Estimates, from a fitted model

Columns: ML-estimated fundamental band gap [electronvolts]; ML-estimated Young modulus [gigapascals]; ML-estimated high-frequency relative permittivity; ML-estimated atomic volume [Å^3]; ML-estimated Debye temperature Θ_D [K]
FeSn4P4, 0.52 106 20.0 21 327
C0.95Os0.05, 2.76 348 6.6 8.8 888
Na3Ta3(GaO6)2, 4.35 155 3.61 12.1 438
SmNb0.95Ta0.05O4, 4.78 157 4.59 12.9 420
MoSe1.9Te0.1, 1.45 82 13.7 20 255
In10Sr6S21, 2.76 56 5.3 25 249
In0.75Al0.25As, 0.95 78 10.6 26 267
Rb2SrGeSe4, 2.67 28.0 4.46 31 172